Properties predicted by machine learning (not first-principles results).

monoclinic CaMgGeO4 (P2_1) was studied in ML-r²SCAN, where its energy of the next conduction band above the lowest one equals 1.8 eV. orthorhombic Rb2TaC2O4S5 (Pna2_1) was studied in ML-r²SCAN, where its energy of the next conduction band above the lowest one equals 0.0 eV. tetragonal Na4CrS5 (I4) was studied in ML-r²SCAN, where its energy of the next conduction band above the lowest one equals 0.3 eV. tetragonal Sr2SnO2Se2 (I4/mmm) was studied in ML-r²SCAN, where its energy of the next conduction band above the lowest one equals 3.3 eV. monoclinic BaCuSbOSe2 (P2_1/m) was studied in ML-r²SCAN, where its energy of the next conduction band above the lowest one equals 0.1 eV. Within ML-r2SCAN+rVV10, triclinic C10H7F3O3 (P-1) is found to have an energy of the next conduction band above the lowest one of 0.1 eV. rhombohedral RbIBrCl (R3m) was studied in ML-r2SCAN+rVV10, where its energy of the next conduction band above the lowest one equals 3.0 eV. Within ML-r²SCAN, orthorhombic Pb(XeF2)5(AsF6)2 (Fmmm) is found to have an energy of the next conduction band above the lowest one of 0.3 eV. monoclinic Ba4BiPI2 (P2/m) was studied in ML-r2SCAN+rVV10, where its energy of the next conduction band above the lowest one equals 0.1 eV. RhSiTe3 (R-3) was studied in ML-r2SCAN+rVV10, where its energy of the next conduction band above the lowest one equals 0.5 eV. triclinic C5H5SbIBr (P-1) was studied in ML-r2SCAN+rVV10, where its energy of the next conduction band above the lowest one equals 0.2 eV. rhombohedral Sr3Nb2O8 (R-3m) was studied in ML-r²SCAN, where its energy of the next conduction band above the lowest one equals 0.5 eV.